Estimates, from a fitted model

# ML-estimated band gap [eV]; ML-estimated melting temperature [kelvin]; ML-estimated static dielectric constant
Er₂I₂Si = 0.52 1431 14.3
Ba₂.₆₇La₀.₀₈Ge₀.₉₂Bi₂.₃₃Se₈ = 0.86 1248 38.7
CdS₃Si = 3.25 1160 10.5
Bi₁.₀₄In₀.₉₆Se₃ = 0.93 985 52
HfS0.8Te1.2 = 0.64 1670 31.0
Mg₀.₇₁Cd₀.₂₉S = 3.97 1634 7.3
Tl3.84Rb0.16PbI6 = 2.35 655 22.6
Cd₀.₂₆Zn₀.₇₄Se = 2.31 1532 9.1
Cl₂Rb = 3.41 532 6.4
SrMg₁.₈₈Zn₀.₁₂N₂ = 2.73 1627 15.5
Tb₀.₁₉Ga₁.₈₁O₃ (C2/m, No. 12) = 4.94 1845 14.0
AsBa₂InSe₆Zn = 2.02 1143 13.8
KY(GeS3)2 = 2.84 1124 10.5
Cu₁.₉₃Hg₀.₀₂₉₄Zn₀.₉₅₀₆Sn₁.₀₃Se₄ = 0.94 1114 12.5
La₂Se₂.₉S₀.₁ = 1.99 1901 20.2
CaO₁₁Ta₂V₂ = 2.61 1689 21.1
Cs₂In₀.₀₄Sn₀.₉₅I₅.₉₆ = 1.25 718 8.2
LiMn₀.₀₄Zn₀.₉₆Sb = 0.86 1032 19.0
B2Hg2S5 (P41212) = 2.47 755 11.8
S₀.₈₅Ta₀.₁₅ = 1.17 799 8.5
RbCrTe2O6 = 2.71 1249 11.8
PbS₄TiTl₂ = 1.76 982 49.8
C₈HfI₄O₂ = 2.37 871 5.4
Ag₂CdSe₄Si = 2.01 1115 9.6